Estimates, from a fitted model

Columns: ML-estimated ΔH_f [eV per atom]; ML-estimated bulk modulus [GPa]; ML-estimated melting point [K]; ML-estimated linear coefficient of thermal expansion [10⁻⁶/K]; ML-estimated Young modulus [GPa]
Cu3SiO2(VO4)2: -1.94, 80, 1354, 6.6, 100
Yb3Al2: -0.36, 41, 1103, 19, 60
AlGaCu: -0.16, 110, 825, 18, 120
Ho5Mn3Sb6: -0.88, 60, 1735, 14, 90
Ca2LuIn3Sn2S12: -1.20, 59, 1229, 12, 63
Sr3N2: -0.70, 61, 1527, 16, 69
BiS0.8Te0.2I: -0.37, 23, 798, 22, 30
Rb4FeO3: -1.43, 33, 1051, 24, 29
trigonal Mn2O (P-31m): -1.15, 120, 1640, 15, 160
Ta3Ga: -0.17, 210, 2208, 7.1, 190
Cs2Te2O7 (P21/c): -1.46, 38, 1037, 19, 55
Ba3RbNbO6: -2.92, 68, 1833, 15, 90
NaCaN (Pnma): -0.54, 64, 1220, 19, 90
Li4CuBr6: -1.43, 18, 653, 31, 21
TaBr4: -1.04, 16, 688, 26, 24
Tl4Pt: -0.12, 45, 662, 21, 40
Ti7PO10: -3.03, 190, 2005, 11, 210
YbBe2: -0.07, 68, 1374, 13, 100
W4O11: -2.15, 150, 1856, 3.2, 260
HfN0.24Ni0.56: -0.86, 180, 1903, 9, 210
Li2Nb2CrMoO12: -2.34, 79, 1182, 15, 100
CaBaO2: -3.05, 90, 2335, 15, 130
Tl2Li2PdBr8: -0.99, 16, 549, 33, 16
ScPS: -1.58, 110, 1632, 12, 150